Values estimated by a neural network for possibly hypothetical materials (not calculations)

Compound  Symmetry  System  Method  Remark  Result
Ca2Sm2Hf3Zr3N10  Pm-3m  -  ML-r²SCAN  -  bulk modulus 210 GPa
Ca2Mg4Pd6Pt3Au3  Pm, no. 6  -  ML-r²SCAN  -  shear modulus 43.1 GPa
Ta12TiInPd2  P-3m1, no. 164  -  ML-r²SCAN  -  formation energy -0.07 eV per atom
Be2AlGeSiN5  Cc, no. 9  B-on-Si substitution (B_Si)  an ML model of the study of a defect (r²SCAN, against HSE06's band edges, with one trapped carrier's self-interaction removed)  further charges may be stable  defect's formation energy in mid-gap, under the growth that favours it 0.97 eV
NaLa2GaS5  Cmc21, no. 36  -  ML-r²SCAN  -  mean electron effective mass 0.57 electron masses
Er2CoAl4Ge2  I4/mmm, no. 139  -  ML-r²SCAN  -  resistivity at 300 K 23.6 μΩ cm
NbS2/ZrS2 monolayer contact  -  -  ML-r²SCAN+rVV10  -  unrelaxed work of separation 0.26 J/m²
La(001)/YF3(010)  -  -  ML-r²SCAN+rVV10 with HSE06 band edges  -  electron barrier 2.35 eV
SrCuAuSi2  I-4m2  Si migration by the vacancy mechanism, path: the easiest  ML-r²SCAN on a learned potential's paths  -  migration barrier 1.21 eV
orthorhombic OsAs2(001)/cubic PbTiO3(100) interface, fit 2  -  -  ML-r²SCAN+rVV10  this method failed a lab check  work of separation 1.45 J/m²
NaGdO2  I-42d, no. 122  -  ML-r²SCAN  -  electronic permittivity 3.22
orthorhombic TlI(010)/rhombohedral GeSb2Te4(0001) heterojunction  -  -  ML-r²SCAN+rVV10 with HSE06 band edges  -  valence offset (film less substrate) -0.67 eV
SrVF7  P21/m, no. 11  -  ML-r²SCAN  -  mean electron effective mass 18.0 electron masses
Cmcm CrB(021) on P3221 SiO2(01-11)  -  -  ML-r²SCAN+rVV10 with HSE06 band edges  this method failed a lab check  electron barrier 3.29 eV
PrCu2Ga7  P4/mnc  (111) surface  ML-r²SCAN  -  surface energy 0.89 J/m²
amorphous Fe72Ni18P10  -  -  ML-r²SCAN  a learned potential made the glass  density 7.59 g/cm³
Mg2BrCl3  R-3m, no. 166  Br interstitial (Br_i)  ML-HSE  further charges may be stable  transition level above valence band (+1/0) 2.43 eV
(010) YGa2Ni4GeSb2 surface  Pmn21, no. 31  -  ML-BEEF-vdW, on RPBE's structures  -  adsorption energy of H by BEEF-vdW -0.30 eV
LaY3Nb4O16  C2/c, no. 15  O interstitial (O_i), in the growth that favours it most  ML-r²SCAN with HSE06 band edges  further charges may be stable  formation energy with Fermi level in mid gap 1.89 eV
amorphous Te50Sb38S12  -  -  ML-r²SCAN+rVV10  a learned potential made the glass  formation energy -0.03 eV/atom
Li5Sc2In3O10  Pmn21, no. 31  -  ML-HSE06 with spin-orbit coupling  -  estimated band gap 4.34 eV
(211) NaSn2I5 surface  I4/mcm, no. 140  from the bulk band edges  ML-r²SCAN+rVV10  -  ionization potential 5.96 eV
SrSnO3/KTa0.5Nb0.5O3 heterostructure, pseudomorphic on SrZr0.25Sn0.75O3(001)  -  -  an ML model of a dielectric-dependent hybrid with spin–orbit coupling  this method failed a lab check  hole barrier from the first layer into the second -0.66 eV
Sr4PbTaO8  Cmmm, no. 65  -  ML-r²SCAN+U and HSE06  -  electronic permittivity 4.08
Cu(111) on B-ended ReB2(0001) (rhenium diboride structure)  -  -  ML-r²SCAN+rVV10  this method failed a lab check  work of separation 2.73 J/m²
Rb4BeZn3Te4S4  P2/m  at 300 K  ML-r²SCAN  -  isotopically pure lattice thermal conductivity 0.73 W/(m K)
amorphous Si0.97In0.03O1.19N0.53  -  -  an ML model of a learned potential  -  density 2.62 g/cm³
Ru(10-10)/α-In2Se3 monolayer (octahedral In down) contact  -  -  ML-r²SCAN+rVV10  -  unrelaxed work of separation 3.99 J/m²
C7H3Li2NO4  C2/c  O vacancy  ML-r²SCAN with HSE06 band edges  further charges may be stable  transition level above valence band (0/-1) 3.92 eV
Tl2AsSbO4  P2/m  (101) surface  ML-r²SCAN+rVV10  -  surface energy 0.27 J/m²
Mn3Se2S2  P-6m2  (10-13) surface  an ML model of the study of adsorption in HSE06 (starting from r²SCAN's structures)  -  adsorption energy of H by HSE06 -0.15 eV
Rb2Np2Ag2Se3S3  Immm, no. 71  -  ML-r²SCAN and r²SCAN+rVV10  -  electronic permittivity 6.60